Surrogate-model predictions

* P4/mmm CuAu(110) on Fm-3m PbSe(100): surrogate r2SCAN+rVV10 (remark: this method failed a lab check: work of separation) work of separation 1.15 J/m²
* film of monoclinic Nb2Se(001) on hexagonal Co(0001): surrogate r2SCAN+rVV10 work of separation 2.09 J/m²
* film of tetragonal ZrSiSe(001) on cubic Fe3O4(100): surrogate r2SCAN+rVV10 work of separation 0.7 J/m²
* film of orthorhombic Pd3Te2(010) on cubic ThTe(111): surrogate r2SCAN+rVV10 work of separation 2.95 J/m²
* film of cubic HfIr3(111) on tetragonal MnPt(101): surrogate r2SCAN+rVV10 work of separation 4.84 J/m²
* film of orthorhombic Cu2GeTe3(121) on hexagonal NbAu2(10-10): surrogate r2SCAN+rVV10 work of separation 2.86 J/m²
* film of orthorhombic IrSi(011) on orthorhombic Mg2PN3(100): surrogate r2SCAN+rVV10 (remark: this method failed a lab check: work of separation) work of separation 1.93 J/m²
* film of W(100) [Pm-3n] on cubic HfB12(100): surrogate r2SCAN+rVV10 work of separation 7.26 J/m²
* film of cubic Li3Sb(110) on trigonal Pr2O2Se(01-11): surrogate r2SCAN+rVV10 work of separation 0.74 J/m²
* film of orthorhombic Cu2GeTe3(010) on cubic NaF(100): surrogate r2SCAN+rVV10 (remark: this method failed a lab check: work of separation) work of separation 0.2 J/m²
* I4/mmm SrGa4(112) on P-6m2 MoP(0001): surrogate r2SCAN+rVV10 work of separation 3.19 J/m²
* film of cubic Fe(111) on tetragonal Ta2Se(001): surrogate r2SCAN+rVV10 work of separation 1.57 J/m²
* film of cubic ErMg(100) on cubic FeCo(110): surrogate r2SCAN+rVV10 work of separation 3.18 J/m²
* film of tetragonal CoPt(100) on tetragonal BaWO4(101): surrogate r2SCAN+rVV10 (remark: this method failed a lab check: work of separation) work of separation 0.71 J/m²
* MgGa2O4(001)–Pd(111) interface: surrogate r2SCAN+rVV10 (remark: this method failed a lab check: a work of adhesion's change between two substrates) work of separation 1.15 J/m²
* R-3c Ga2O3(01-12) on I-43d Sc4C3(100): surrogate r2SCAN+rVV10 work of separation 2.81 J/m²
* film of cubic Nb(111) on trigonal Ni2In3(01-11): surrogate r2SCAN+rVV10 work of separation 3.09 J/m²
* film of rhombohedral LiPb(10-11) on tetragonal Pr2O2Te(101): surrogate r2SCAN+rVV10 (remark: this method failed a lab check: work of separation) work of separation 0.87 J/m²
* film of tetragonal CuInTe2(110) on orthorhombic InS(010): surrogate r2SCAN+rVV10 work of separation 0.61 J/m²
* film of rhombohedral PdCoO2(0001) on cubic SrPd2(111): surrogate r2SCAN+rVV10 work of separation 3.4 J/m²
* film of orthorhombic Cu3Al(100) on cubic FeNi3(111): surrogate r2SCAN+rVV10 work of separation 4.34 J/m²
* Pm-3m ThTe(110) on Pm-3m ZrRh3(110): surrogate r2SCAN+rVV10 work of separation 4.5 J/m²
* film of orthorhombic IrSi(101) on cubic V(100): surrogate r2SCAN+rVV10 work of separation 4.35 J/m²
* film of cubic AgCl(110) on hexagonal BeO(0001)A: surrogate r2SCAN+rVV10 work of separation 0.78 J/m²